Estimates, from a fitted model

# ML-estimated Knoop hardness [GPa]; ML-estimated compression modulus [gigapascals]; ML-estimated melting temperature [kelvin]; ML-estimated characteristic Debye temperature [K]
InB2: 9.1 130 1406 437
CuGeNi: 3.98 150 1065 345
K3YZr2Te6: 1.62 32 1497 181
Cu0.03Bi1.94Te2.84S0.1 (C2/m, #12): 0.93 35 833 154
Fe23C6: 9.6 170 1390 400
Ti0.75Zr0.25B2: 25.5 240 3366 1100
Mn0.58Fe0.3867Bi0.0167Ga0.3166: 5.1 110 1307 368
HfMg2Bi2: 1.76 54 1198 189
LaLiTeSe: 1.90 40 1524 214
Pt5.01Rh0.99: 0.82 270 1795 253
MgAl3SiP3O15: 8.3 100 1498 624
Cu1.1I0.83Pd0.14Sc0.9118As0.0582S2.96: 2.35 38 1083 233
YAlGe3: 3.96 75 1068 292
I3N4: 0.98 9 334 124
lanthanum dodecaboride: 34.1 210 2475 1029
Mg2.99Y0.01Sb0.59Bi1.41: 0.60 40 1112 184
DyGa3C3: 10.4 150 1676 518
Ti0.94W0.06C: 30.6 250 3238 876
CaB12: 39.8 190 2261 1170
C2.3Cr0.7 (P63/mmc, #194): 26.6 180 1865 727
GeSiSe: 2.90 36 1017 266
Ti0.8W0.2C: 33.5 270 3234 795
Ti0.97Eu0.03: 2.14 100 1737 375
Mn2.95Ga0.7Si0.3: 6.6 100 1352 413
Cr2Ag: 3.15 130 1501 359
MoSiY: 7.5 110 2095 355
PC: 21.3 110 1366 757
Mn2.9Fe0.1Ge: 5.5 80 1355 394
Eu3Au2: 1.14 36 1150 136
Sb2MoS5: 1.37 31 984 232
GeIn0.7Si0.3W (Cmcm, #63): 6.1 150 1433 312
TiPt12: 1.71 270 1843 248